Estimates for ideal, clean interfaces

Calculations on a cubic RbF(100)/monoclinic ZnAs<sub>2</sub>(100) junction with ML-r2SCAN+rVV10 yield an interfacial work of separation of 0.41 J/m2. With ML-r2SCAN+rVV10, we obtain for a fcc Au(111)/fcc Al(100) junction an interfacial work of separation of 2.48 J/m2. With ML-r2SCAN+rVV10, we obtain for a hexagonal V<sub>2</sub>AlC(0001)/cubic LaZn(111) junction an interfacial work of separation of 3.03 J/m2. With ML-r2SCAN+rVV10, we obtain for a tetragonal AgYTe<sub>2</sub>(100)/rhombohedral AlF<sub>3</sub>(10-14) junction an interfacial work of separation of 0.93 J/m2. Calculations on a cubic Ge(111)/tetragonal Sr<sub>4</sub>P<sub>2</sub>O(110) junction with ML-r2SCAN+rVV10 yield an interfacial work of separation of 1.11 J/m2. Calculations on C2/m Ni3Sn4(100) on Fm-3m DyH2(111) with ML-r2SCAN+rVV10 yield an interfacial work of separation of 2.12 J/m2. With ML-r2SCAN+rVV10, we obtain for Pna21 MgGeN2(100) on Fd-3m Si(111) an interfacial work of separation of 2.67 J/m2. With ML-r2SCAN+rVV10, we obtain for a cubic LaTe(100)/TaN(10-10) (P-6m2) junction an interfacial work of separation of 1.9 J/m2. With ML-r2SCAN+rVV10, we obtain for a cubic YbHg(100)/fluorite-type NiSi<sub>2</sub>(110) junction an interfacial work of separation of 2.66 J/m2. Calculations on a cubic ScPt(110)/orthorhombic BaAg<sub>2</sub>(112) junction with ML-r2SCAN+rVV10 yield an interfacial work of separation of 1.57 J/m2. With ML-r2SCAN+rVV10, we obtain for Pm-3m YPt3(110) on R-3m PdCoO2(01-15) an interfacial work of separation of 2.61 J/m2. With ML-r2SCAN+rVV10, we obtain for a hexagonal Hf<sub>2</sub>S(0001)/zircon-type ZrSiO<sub>4</sub>(100) junction (remark: this method failed a lab check: work of separation) an interfacial work of separation of 2.12 J/m2. With ML-r2SCAN+rVV10, we obtain for a rhombohedral GeSb<sub>2</sub>Te<sub>4</sub>(0001)/hexagonal Si<sub>3</sub>N<sub>4</sub>(0001) junction an interfacial work of separation of 0.97 J/m2. Calculations on a tetragonal YB<sub>4</sub>(001)/ferroelectric orthorhombic ZrO<sub>2</sub>(100) junction with ML-r2SCAN+rVV10 (remark: this method failed a lab check: work of separation) yield an interfacial work of separation of 2.19 J/m2. With ML-r2SCAN+rVV10, we obtain for a hexagonal Ru(10-11)/rhombohedral NaBiO<sub>3</sub>(0001) junction (remark: this method failed a lab check: work of separation) an interfacial work of separation of 3.53 J/m2. Calculations on a fcc Co(100)/tetragonal Pd<sub>4</sub>Se(001) junction with ML-r2SCAN+rVV10 yield an interfacial work of separation of 3.37 J/m2. Calculations on a cubic HfRu(100)/bcc K(100) junction with ML-r2SCAN+rVV10 yield an interfacial work of separation of 1.25 J/m2. Calculations on a rhombohedral MgPdF<sub>6</sub>(01-12)/hexagonal AlN(11-20) junction with ML-r2SCAN+rVV10 yield an interfacial work of separation of 2.21 J/m2. With ML-r2SCAN+rVV10, we obtain for a cubic GaSb(100)/orthorhombic Sr<sub>2</sub>In<sub>2</sub>O<sub>5</sub>(100) junction an interfacial work of separation of 2.95 J/m2. Calculations on Fm-3m Pd(111) on I4/mcm Hf2Ge(112) with ML-r2SCAN+rVV10 yield an interfacial work of separation of 4.63 J/m2. With ML-r2SCAN+rVV10, we obtain for an orthorhombic Pd<sub>2</sub>B(010)/α-Ti<sub>3</sub>SiC<sub>2</sub>(10-12) junction an interfacial work of separation of 3.08 J/m2. Calculations on a hexagonal WC(10-10)/cubic SrMg(100) junction with ML-r2SCAN+rVV10 yield an interfacial work of separation of 2.81 J/m2. With ML-r2SCAN+rVV10, we obtain for a cubic Fe(110)/cubic Ca(100) junction an interfacial work of separation of 2.37 J/m2. Calculations on a tetragonal La<sub>2</sub>Pd<sub>2</sub>O<sub>5</sub>(110)/orthorhombic SiSe<sub>2</sub>(100) junction with ML-r2SCAN+rVV10 yield an interfacial work of separation of 0.55 J/m2.